crystal & space group & functional & remark & result \\
\hline
CrGeTeO$_{8}$ & C222$_{1}$, no. 20 & ML-r2SCAN & - & electronic part of the relative permittivity at the r²SCAN level 3.6 \\
GaP$_{0.875}$As$_{0.125}$/Zn$_{0.125}$Mg$_{0.875}$S$_{0.875}$Se$_{0.125}$, strained to GaP (001) & - & ML-HSE06 + SOC & this method failed a lab check & VBO (GaAs$_{0.125}$P$_{0.875}$ − Zn$_{0.125}$Mg$_{0.875}$S$_{0.875}$Se$_{0.125}$) 1.8 eV \\